Surrogate-model predictions

When Cl on Si's site next to interstitial Fe in 4H-SiC (P63mc) is calculated with ML-HSE06 (remark: shallow levels aren't counted), the transition level for +1/0 relative to the VBM is 1.79 eV.
We ran surrogate HSE06 on a pair made of substitutional antimony and an interstitial vanadium atom in alpha-Ge (remark: shallow levels aren't counted) and found that its transition level above valence band (+2/+1) is 0.38 eV.
When the interstitial Cr atom with charge 0 in β-Si3N4 is calculated with ML-r2SCAN, the migration barrier is 0.42 eV.
When a complex of substitutional Mo on the W sublattice and a F interstitial in 2H-WS2 (P63/mmc) is calculated with ML-estimated HSE06, the binding energy for Mo_W(0) + F_i(-1) → Mo_W–F_i(-1) is -0.07 eV.
When interstitial Cr next to interstitial Ga in wurtzite GaN is calculated with ML-predicted HSE06 (remark: shallow levels aren't counted), the transition level above valence band (+1/0) is 3.06 eV.
We ran surrogate HSE06 on tantalum replacing a gallium atom beside a Ni_Ga substitution in In0.5Ga0.5As, with In and Ga in alternate (001) planes (the real alloy is mostly random) and found that its E_B (neutral) is 0.9 eV.
We ran ML-estimated HSE06 on a vacant Ga site as a nearest neighbour of a single Se atom replacing P in zinc-blende GaP (remark: shallow levels aren't counted) and found that its transition level for -1/-2 relative to the VBM is 0.78 eV.
When barium on the gallium site next to a gallium vacancy in crystalline InGaZnO4, with Ga and Zn ordered in rows is calculated with surrogate HSE06 (remark: shallow levels aren't counted), the -1/-3 ionization level above the VBM is 2.21 eV.